| Formula | Symmetry | System | Theory | Remark | Result |
|---|---|---|---|---|---|
| Ta6W5Mo | Immm | neutral Ta vacancy, Ta-rich | ML-r2SCAN | - | formation energy E_f 4.09 eV |
| Fe₅Os₃ (0001) surface | P6₃/mcm | - | ML-r2SCAN | - | electron work function 4.81 eV |
| Cs₂Cu₃TiF₁₂ | P2₁/c | - | ML-r²SCAN and HSE06 | - | total (electronic + ionic) dielectric constant 8.6 |
| amorphous Dy2Zn2O5 on monolayer MoTe2 | - | - | ML-r²SCAN with hybrid band edges | a learned potential made the glass; this method failed a lab check; 4f levels left out | electron barrier height 1.55 eV |
| HfNbPd | P4/nmm | - | ML-r2SCAN | - | plasma energy 4.61 eV |
| LaGaO₃/LaScO₃ heterojunction, (001) orientation, at the in-plane lattice constant of Sr₀.₅Ca₀.₅HfO₃ | - | - | an ML model of a dielectric-dependent hybrid with spin–orbit coupling | this method failed a lab check | hole barrier from LaGaO₃ into LaScO₃ 0.05 eV |
| C12H12CaCl2N2O2 | P-1 | C vacancy | ML-r²SCAN+rVV10 with HSE06 band edges | further charges may be stable | ε(0/+) − E_v 0.33 eV |
| CrInCdF₆ | C2 | - | ML-r²SCAN+U | - | CBM effective mass 2.17 m0 |
| LaScO3/Ca0.5Pb0.5ZrO3 on SrSnO3(001) | - | - | an ML model of a dielectric-dependent hybrid with spin–orbit coupling | this method failed a lab check | electron barrier from LaScO₃ into Ca₀.₅Pb₀.₅ZrO₃ -0.84 eV |
| CuCd24Hg4Nb3O32 | Immm | - | ML-r²SCAN+U | - | predicted band gap 0.00 eV |
| ScPt contact to CdSe (0001) | - | - | ML-r2SCAN | - | interface energy per unit area -0.40 J m-2 |
| MgB₄ (001)/WSe₂ (0001) junction | - | - | ML-r²SCAN+rVV10 | this method failed a lab check | work of separation per unit area 0.46 J m-2 |
| (NH₄)₂Mn(SO₄)F₃ | P2₁/c | - | ML-r²SCAN+U and HSE06 | - | optical permittivity ε_opt 2.40 |
| β-Ga₂O₃/β-Al₀.₅In₀.₅GaO₃ heterojunction, (010) orientation, at the in-plane lattice constant of β-Al₁.₂₅Ga₀.₇₅O₃ | - | - | an ML model of a dielectric-dependent hybrid with spin–orbit coupling | this method failed a lab check | hole barrier from β-Ga₂O₃ into β-Al₀.₅In₀.₅GaO₃ -0.30 eV |
| C₃H₁₆N₂O₈P₂ (2 1 -1) surface | C2/c | - | ML-r²SCAN+rVV10 | - | ionization potential 6.59 eV |
| FrF2 | C2/m | - | ML-r2SCAN | without LO-TO splitting | maximum zone-center phonon frequency (no LO-TO splitting) 466 cm^-1 |
| Cs₂KAs (1 0 0) surface | Cmcm | - | ML-r²SCAN+rVV10 | - | ionization potential 1.53 eV |
| pyrochlore Dy₂Hf₂O₇ | - | - | ML-HSE06 | 4f levels left out | predicted band gap 4.77 eV |
| Si₃₀.₉Al₃.₈O₆₀.₇N₄.₆ glass | - | - | ML-r²SCAN with HSE06's shift | a learned potential made the glass; this method failed a lab check | predicted Tauc gap 6.70 eV |
| KBr (100)/InGaAs₂ (001) [zincblende (100)] junction | - | - | ML-r²SCAN+rVV10 with HSE06 band edges | - | hole barrier from KBr into InGaAs₂ -2.96 eV |
| Gd₄Te₇As | Immm | - | ML-r2SCAN | - | compression modulus 55 GPa |
| Cr₃RuRh₄ | I4/mmm | - | ML-r2SCAN | - | plasma energy 4.81 eV |
| Nb₂₆.₇Al₂.₆O₇₀.₇ glass | - | - | ML-r²SCAN+rVV10 | a learned potential made the glass | Young modulus 66 GPa |
| two-layer Nb₂S₆I | - | - | ML-r²SCAN+rVV10 | this method failed a lab check | separation energy per unit area 0.274 J m-2 |
| HgBiAs (1 0 0) surface | Aem2 | - | ML-r²SCAN+rVV10 | - | surface energy 0.38 J m-2 |
| Ca₂Li₂HfTe₅ | C2/m | - | ML-r2SCAN | without LO-TO splitting | maximum zone-center phonon frequency (no LO-TO splitting) 288 cm^-1 |
| Na₃Sr₁₅Sn₃Se₁₀S₅ | Amm2 | - | ML-r2SCAN | - | predicted band gap 0.21 eV |
| Na₂BiNbO₆ | P2₁/c | - | ML-r²SCAN+rVV10 | - | formation enthalpy -2.04 eV/atom |
| LiGdOSe | P4/nmm | neutral vacant selenium site, selenium-rich environment | ML-r2SCAN | - | formation energy E_f 4.97 eV |
| cubic GaN (110)/tetragonal BaTiO₃ (100) junction | - | - | ML-r²SCAN+rVV10 | this method failed a lab check | work of separation per unit area 2.00 J m-2 |
| Zr6AgBi2 | P-62m | - | ML-r2SCAN | - | compression modulus 107 GPa |
| Si₃Sn₄GeS₁₆ | Immm | - | ML-HSE06 | - | predicted band gap 1.81 eV |